# Values estimated by a neural network (not first-principles results)

crystal	symmetry	functional	hole mass parallel to the c-axis [m0]
Cs4Rb2Cd3Sn3Te12	R3	ML-r2SCAN+rVV10	2.07
LaNaO8W2	I-4	ML-DFT (r2SCAN)	10.4
Ca5In6O14	Cmc21	ML-DFT (r2SCAN)	5.6
CuMgO8U2	P3	ML-r2SCAN+U	5.7
F6HgRu	R-3	ML-DFT (r2SCAN)	5.5
Ga7AlP8	Pban	ML-r2SCAN+rVV10	0.92
NiSSe2TlZr	C2/c	ML-DFT (r2SCAN)	1.72
Mg2O7Sb2	Imma	ML-DFT (r2SCAN)	3.1
BF14Sn2Sr	Cmcm	ML-DFT (r2SCAN)	10.8
Sb2Te3	Fdd2	ML-r2SCAN+rVV10	0.36
Ca4Hf3O10	Cmce	ML-DFT (r2SCAN)	2.91
RbNaF2	R-3m	ML-DFT (r2SCAN)	7.3
RbZnRhF6	P42nm	ML-r2SCAN+U	29.6
CaF8Li2Zr	I-4	ML-DFT (r2SCAN)	15.1
Mo2Pb3Se12Tl6Zr	P-1	ML-r2SCAN+rVV10	1.12
ZnBeSe2	Pna21	ML-r2SCAN+rVV10	1.23
Ba3Mn2O14Si4	C2/c	ML-r2SCAN+U	5.6
Li5Sc5Si4N12	P-4b2	ML-DFT (r2SCAN)	2.43
AsNa	I41md	ML-r2SCAN+rVV10	1.02
O7SrTe3Ti3Tl2	P3m1	ML-DFT (r2SCAN)	9.1
Cl13Cs2Li2STbTh2	P-1	ML-r2SCAN+rVV10	8.1
CsH2KO2	I-4	ML-DFT (r2SCAN)	8.1
YF3	P-3c1	ML-DFT (r2SCAN)	3.6
AgPtAlO4	Imma	ML-DFT (r2SCAN)	2.94
CsTe2	I-42d	ML-r2SCAN+rVV10	2.70
HNaO5Si2	Pnma	ML-DFT (r2SCAN)	11.4
O3PbRb2	Cmcm	ML-DFT (r2SCAN)	2.74
Cd3Ga3O13Sb3Zn	Pmn21	ML-r2SCAN+rVV10	4.1
Cl2MgS2Ti	P-3m1	ML-r2SCAN+U+rVV10	7.5
AlMg2NaSe4	I-42m	ML-r2SCAN+rVV10	1.52
CdO2Rb2	C2/c	ML-DFT (r2SCAN)	3.3
H6K2PdSe6	P-3	ML-r2SCAN+rVV10	1.30